Q: What does ML-HSE06 hybrid DFT give for RhAg3F7 [Cm]?
A: The estimated E_gap is 0.24 eV.

Task: estimate the ML-r2SCAN+rVV10 result for hexagonal VP(10-10) on top of cubic Ca(100) (remark: this method failed a lab check).
Answer: work of interfacial separation 1.94 J/m²

Q: What does ML-r2SCAN meta-GGA give for the (10-12) face of ZnOs3Tb2 [P63/mmc]?
A: The surface energy σ is 1.86 J/m².

Q: What does ML-r2SCAN meta-GGA give for Ti5Mn2Zn3N10 [P21/m]?
A: The bulk modulus is 213 GPa.

Q: What does ML-r2SCAN+rVV10 give for C13H12BrNO3S [P-1]?
A: The electron band mass is 7.7 m_e.

Q: What does ML-DFT (PBEsol) give for La12PPt10Au [Pmma]?
A: The shear modulus is 23.9 GPa.

Task: estimate the ML-r2SCAN with HSE06 band edges result for a Si-on-Sn antisite in benitoite-type SnBaSi3O9 (remark: further charges may be stable).
Answer: E(+1/0) - E_VBM 1.02 eV

Task: estimate the ML-r2SCAN meta-GGA result for the (111) surface of Tc6Ru2H [Fm-3m].
Answer: surface energy σ 2.38 J/m²

Q: What does ML-r2SCAN meta-GGA give for crystalline Ir3Zn on amorphous Al2O3 with 7 O/nm² between them (remark: a learned potential made the glass; this method failed a lab check)?
A: The metal gate effective work function is 6.09 eV.

Q: What does ML-r2SCAN with HSE06 band edges give for a vacancy on the F sublattice in niocalite (NbCa7Si4O17F) (remark: further charges may be stable)?
A: The E(0/-1) - E_VBM is 5.49 eV.

Q: What does ML-r2SCAN meta-GGA give for WTa2TiC4 [P21/m]?
A: The bulk modulus is 331 GPa.

Q: What does ML-r2SCAN meta-GGA give for crystalline VC on an amorphous HfSiO4 substrate (remark: a learned potential made the glass)?
A: The ideal work of separation with unrelaxed surfaces is 0.71 J/m².

Task: estimate the ML-r2SCAN+rVV10 with HSE06 band edges result for monolayer MoSSe (S side down) on Ti3C2Cl2 (remark: this method failed a lab check).
Answer: Schottky barrier Φn 0.31 eV

Task: estimate the ML-r2SCAN with HSE06 band edges result for EuSi2 on Si(110), with segregated Bi (remark: this method failed a lab check).
Answer: Schottky barrier Φn 0.46 eV

Task: estimate the ML-r2SCAN+U result for Ga2FeO4 [Imma] (at 300 K).
Answer: lattice thermal conductivity without isotope scattering 21.2 W m-1 K-1

Task: estimate the ML-r2SCAN meta-GGA result for ScS2 [C2/c].
Answer: bulk modulus 67 GPa

Q: What does ML-r2SCAN meta-GGA give for Rb2Mg7Mo12O32 [P3m1]?
A: The estimated E_gap is 1.29 eV.

Task: estimate the ML-r2SCAN meta-GGA result for Rh2PbK2O6 [C2/m].
Answer: εs 10.2

Q: What does ML-r2SCAN+rVV10 with HSE06 band edges give for tetragonal Ti5Si4(100)/orthorhombic CaZrO3(001) (remark: this method failed a lab check)?
A: The Schottky barrier Φn is 1.30 eV.

Q: What does ML-r2SCAN meta-GGA give for (Pr,P)Ox-inserted amorphous SiO2/HfO2 (inserted cations: 50% Pr, 50% P) (remark: a learned potential made the glass; this method failed a lab check; the HfO2 is largely crystalline)?
A: The Vt shift is -0.463 V.

Q: What does ML-r2SCAN with HSE06 band edges give for interstitial P in CuPt2S4 [P2/m] (in the growth that favours it most) (remark: further charges may be stable)?
A: The formation energy for EF in the middle of the band gap is 2.65 eV.

Q: What does ML-r2SCAN meta-GGA give for BaAuAl2 [Cmcm]?
A: The E_form is -0.56 eV atom⁻¹.

Q: What does ML-r2SCAN+U give for the (111) face of K2SrNiN6O12 [Fm-3] (from the bulk band edges)?
A: The VBM depth below vacuum is 5.75 eV.

Task: estimate the ML-HSE06 + SOC result for In0.1875Al0.125Ga0.6875As/GaAs0.625P0.375 on a (001) GaAs substrate (remark: this method failed a lab check).
Answer: valence band offset (first layer relative to the second layer) 0.12 eV